Task: estimate the ML-HSE06 + SOC result for the junction between AlAs1−xSbx (x = 0.6875) and InP, strained to In0.3125Al0.6875Sb (001) (remark: this method failed a lab check).
Answer: VBM of AlAs0.3125Sb0.6875 relative to InP 0.26 eV

Task: estimate the ML-r2SCAN meta-GGA result for a (101) slab of Ni3O (space group P21/m, no. 11).
Answer: vacuum work function 4.72 eV

Q: What does ML-r2SCAN meta-GGA give for Zr3Pd2Ag (space group P4mm, no. 99)?
A: The shear modulus is 46.4 GPa.

Task: estimate the ML-r2SCAN+rVV10 with HSE06 band edges result for Pd(111) [Fm-3m] on an InGaZnO4(11-20) [R3m] substrate (remark: this method failed a lab check).
Answer: electron Schottky barrier 0.70 eV